Surrogate-model predictions

Pm-3m Ni3Ge(110) on P6222 NbGe2(10-10) / surrogate r²SCAN+rVV10 / ideal work of separation: 4.3 J/m^2
Amm2 KNbO3(100) on P-4m2 Ga2AsP(100) [zincblende (110)] / surrogate r²SCAN+rVV10 / ideal work of separation: 0.4 J/m^2
monoclinic BiO₂(100) on cubic MgIn₂S₄(100) / surrogate r²SCAN+rVV10 / ideal work of separation: 0.9 J/m^2
film of Sr(001) on MoSi₂(101) / surrogate r²SCAN+rVV10 (remark: this method has passed no lab check, and failed one on pairs that react) / ideal work of separation: 2.1 J/m^2
cubic Pb(111) on orthorhombic V₃B₄(112) / surrogate r²SCAN+rVV10 / ideal work of separation: 1.9 J/m^2
R-3c AlF3(10-11) on R-3m B(10-11) / surrogate r²SCAN+rVV10 / ideal work of separation: 2.3 J/m^2
cubic Li(110) on trigonal Ba₃MgNb₂O₉(112̄0) / surrogate r²SCAN+rVV10 (remark: this method failed a lab check: work of separation) / ideal work of separation: 1.4 J/m^2
film of Sb(0001) on Mg-ended KMgF₃(001) / surrogate r²SCAN+rVV10 (remark: this method failed a lab check: a work of adhesion's change between two substrates) / ideal work of separation: 0.2 J/m^2
cubic InTe(100) on cubic HfN(100) / surrogate r²SCAN+rVV10 / ideal work of separation: 1.7 J/m^2
trigonal SnS₂(0001) on monoclinic ZnAs₂(010) / surrogate r²SCAN+rVV10 / ideal work of separation: 0.2 J/m^2
I4/mcm Mo2B(001) on I-42d CaGeN2(001) / surrogate r²SCAN+rVV10 (remark: this method failed a lab check: work of separation) / ideal work of separation: 3.6 J/m^2
monoclinic NbTe₂(201̄) on orthorhombic AlGaN₂(100) [wurtzite (11-20)] / surrogate r²SCAN+rVV10 (remark: this method failed a lab check: work of separation) / ideal work of separation: 0.4 J/m^2
Pm-3m PdCu3(110) on R-3m Sb(0001) / surrogate r²SCAN+rVV10 / ideal work of separation: 1.8 J/m^2
tetragonal V₃B₂(201) on orthorhombic NiFe₂O₄(100) [spinel (110)] / surrogate r²SCAN+rVV10 (remark: this method failed a lab check: work of separation) / ideal work of separation: 3.1 J/m^2
I4/mcm Zr2Ni(110) on Pm-3m SrMg(111) / surrogate r²SCAN+rVV10 / ideal work of separation: 2.1 J/m^2
film of Ca(111) on zinc blende-structured SiC(110) / surrogate r²SCAN+rVV10 (remark: this method failed its lab check) / ideal work of separation: 2.4 J/m^2
rhombohedral PdCoO₂(0001) on trigonal SiO₂(011̄1) / surrogate r²SCAN+rVV10 (remark: this method failed a lab check: work of separation) / ideal work of separation: 2.6 J/m^2
cubic NbRh₃(110) on cubic KI(100) / surrogate r²SCAN+rVV10 (remark: this method failed a lab check: work of separation) / ideal work of separation: 0.8 J/m^2
film of Cu₃Au(111) on β-gallia-structured Al₂O₃(100) / surrogate r²SCAN+rVV10 (remark: this method failed a lab check: a work of adhesion's change between two substrates) / ideal work of separation: 0.6 J/m^2
cubic SrO(100) on monoclinic Zn₂V₂O₇(110) / surrogate r²SCAN+rVV10 / ideal work of separation: 0.6 J/m^2
cubic PrHg(100) on hexagonal Ru₇B₃(0001) / surrogate r²SCAN+rVV10 / ideal work of separation: 4.2 J/m^2
I41/amd Sn(110) on Fddd TiGe2(001) / surrogate r²SCAN+rVV10 / ideal work of separation: 1.5 J/m^2
cubic FeCo(110) on rhombohedral LiPb(101̄1) / surrogate r²SCAN+rVV10 / ideal work of separation: 2.1 J/m^2
tetragonal Ba₂ZnN₂(101) on tetragonal ZnF₂(110) / surrogate r²SCAN+rVV10 / ideal work of separation: 0.7 J/m^2
orthorhombic NaMgF₃(010) on trigonal BaMg₂As₂(0001) / surrogate r²SCAN+rVV10 / ideal work of separation: 0.9 J/m^2
tetragonal Fe₂B(211) on cubic NiAl(110) / surrogate r²SCAN+rVV10 / ideal work of separation: 3.6 J/m^2
P6/mmm NdGa2(10-11) on Fm-3m Al(100) / surrogate r²SCAN+rVV10 / ideal work of separation: 2 J/m^2
orthorhombic TaB(010) on orthorhombic NiB(111) / surrogate r²SCAN+rVV10 / ideal work of separation: 5.1 J/m^2
hexagonal NbN(101̄2) on hexagonal LaSeF(101̄0) / surrogate r²SCAN+rVV10 (remark: this method failed a lab check: work of separation) / ideal work of separation: 1.6 J/m^2
film of Au(001) on B-ended ScB₂(0001) / surrogate r²SCAN+rVV10 (remark: this method has passed no lab check, and failed one on pairs that react) / ideal work of separation: 3.1 J/m^2
P63/mcm Zr5Al3C(10-10) on Pm-3m CuAu3(110) / surrogate r²SCAN+rVV10 / ideal work of separation: 3.5 J/m^2
film of Al(111) on TiSi(210) / surrogate r²SCAN+rVV10 (remark: this method has passed no lab check, and failed one on pairs that react) / ideal work of separation: 2.1 J/m^2